Surrogate-model predictions

film of L12 ScRh$_3$(110) on rock-salt InTe(110) by ML-r²SCAN+rVV10 -> work of separation 2.6 J/m²
P4/mmm FePt(001) on F-43m LiZnP(110) by ML-r²SCAN+rVV10 (remark: this method failed a lab check: work of separation) -> work of separation 3.04 J/m²
film of TiSi$_2$(010) (Fddd) on hexagonal LiPd(0001) by ML-r²SCAN+rVV10 -> work of separation 3.38 J/m²
film of orthorhombic ScGe(001) on MAX-phase Zr$_2$InN(0001) by ML-r²SCAN+rVV10 -> work of separation 2.82 J/m²
Fm-3m Pt(100) on P42/mnm TiO2(110) by ML-r²SCAN+rVV10 (remark: this method failed a lab check: work of separation) -> work of separation 1.01 J/m²
film of Ruddlesden-Popper Ca$_3$Ti$_2$O$_7$(100) on orthorhombic BaTiO$_3$(100) by ML-r²SCAN+rVV10 -> work of separation 2.76 J/m²
Pt$_3$Sn(111) on top of Al-ended Ti$_2$AlN(0001) by ML-r²SCAN+rVV10 (remark: this method has passed no lab check, and failed one on pairs that react) -> work of separation 3.81 J/m²
TiN(001) on top of 4H-type SiC(11−20) by ML-r²SCAN+rVV10 (remark: this method failed its lab check) -> work of separation 2.15 J/m²
film of tetragonal TiAl$_3$(001) on cubic GaAs(100) by ML-r²SCAN+rVV10 (remark: this method failed a lab check: work of separation) -> work of separation 2.58 J/m²
film of perovskite GdGaO$_3$(110) on rhombohedral MgPdF$_6$(01-12) by ML-r²SCAN+rVV10 -> work of separation 2.28 J/m²
film of pyrite-type PtAs$_2$(110) on orthorhombic Zn$_2$SnO$_4$(010) [spinel (110)] by ML-r²SCAN+rVV10 -> work of separation 2.04 J/m²
film of CsCl-type TbZn(110) on FeB-type ZrGe(001) by ML-r²SCAN+rVV10 -> work of separation 2.32 J/m²
P63/mmc Zn(0001) on I4/mmm CaO2(001) by ML-r²SCAN+rVV10 (remark: this method failed a lab check: work of separation) -> work of separation 0.83 J/m²
film of rhombohedral KYS$_2$(10-14) on orthorhombic BaPbO$_3$(121) by ML-r²SCAN+rVV10 -> work of separation 0.83 J/m²
film of monoclinic Pt$_5$Se$_4$(001) on B2 YAg(111) by ML-r²SCAN+rVV10 -> work of separation 2.84 J/m²
Ti(0001) on top of Y-ended YB$_2$(11−21) by ML-r²SCAN+rVV10 (remark: this method has passed no lab check, and failed one on pairs that react) -> work of separation 2.62 J/m²
film of tetragonal TaAs(001) on hexagonal Pt$_2$Ge(10-10) by ML-r²SCAN+rVV10 -> work of separation 4.49 J/m²
film of cubic Ir(111) on orthorhombic BiTi$_8$O$_7$(010) by ML-r²SCAN+rVV10 -> work of separation 3.54 J/m²
film of hexagonal BaAg$_5$(0001) on rhombohedral Fe$_2$O$_3$(0001) by ML-r²SCAN+rVV10 (remark: this method failed a lab check: work of separation) -> work of separation 2.06 J/m²
R-3c CaCO3(0001) on Fm-3m CaF2(111) by ML-r²SCAN+rVV10 -> work of separation 0.74 J/m²
Cmcm CrB(010) on P21/c Co2Al9(001) by ML-r²SCAN+rVV10 -> work of separation 4.77 J/m²
film of trigonal CaMg$_2$Sb$_2$(0001) on rhombohedral KHoS$_2$(0001) by ML-r²SCAN+rVV10 -> work of separation 0.55 J/m²
film of SiO$_2$(101) (P4$_1$2$_1$2) on trigonal SrMg$_2$Sb$_2$(10-11) by ML-r²SCAN+rVV10 -> work of separation 1.75 J/m²
film of cubic SrCl$_2$(110) on rhombohedral Sr$_2$NBr(10-14) by ML-r²SCAN+rVV10 -> work of separation 0.5 J/m²
film of cubic V$_3$Sn(111) on TiSi$_2$(010) (Cmcm) by ML-r²SCAN+rVV10 -> work of separation 3.91 J/m²
film of hexagonal MgB$_2$(10-11) on TiSi$_2$(111) (Fddd) by ML-r²SCAN+rVV10 -> work of separation 2.02 J/m²
film of monoclinic ZnWO$_4$(010) on orthorhombic AlGaN$_2$(010) [wurtzite (10-10)] by ML-r²SCAN+rVV10 -> work of separation 1.78 J/m²
film of C49 ZrSi$_2$(021) on orthorhombic SrNbO$_3$(100) by ML-r²SCAN+rVV10 -> work of separation 2.12 J/m²
film of CsCl-type TbZn(110) on hexagonal TaB$_2$(10-11) by ML-r²SCAN+rVV10 -> work of separation 2.81 J/m²
film of hexagonal Be(0001) on cubic LaZn(100) by ML-r²SCAN+rVV10 -> work of separation 2.59 J/m²
film of rhombohedral Ni$_3$Se$_2$(10-11) on cubic Yb(110) by ML-r²SCAN+rVV10 -> work of separation 2.15 J/m²
Pm-3m LaCd(110) on P-4m2 Ga2AsP(100) [zincblende (110)] by ML-r²SCAN+rVV10 (remark: this method failed a lab check: work of separation) -> work of separation 2.13 J/m²